compound, space group, system, method, remark, result
Hf0.4Sr0.37Ti0.23O1.63 glass, -, -, ML-r²SCAN+rVV10, a learned potential made the glass, formation energy -3.53 eV/atom
CaRu2Ge2, I4/mmm, (116) surface, ML-DFT-r2SCAN, -, surface energy 1.47 J/m²
lithium niobate-structured LiTaO3(11−20) with a Cu(001) overlayer, -, -, ML-r²SCAN+rVV10 with HSE06 band edges, -, electron barrier 1.25 eV
Mg2Au3Sb, P4/mmm, -, ML-DFT-r2SCAN, -, shear modulus 17.1 GPa
triclinic Pd(SbF6)2, No. 2, "(001) surface plane, from the bulk band edges", ML-DFT-HSE06, -, ionization energy 10.96 eV
monolayer ZrNCl on CuZn(110), -, -, ML-r²SCAN+rVV10 with HSE06 band edges, this method failed a lab check, electron barrier 0.26 eV
I41/a ZrGeO4(001) contacted by I4/mmm WSi2(101), -, -, ML-r²SCAN+rVV10 with HSE06 band edges, this method failed a lab check, electron barrier 1.12 eV
monoclinic C4H12AlLi, No. 14, -, ML-r²SCAN+rVV10, -, electron effective mass 0.76 electron masses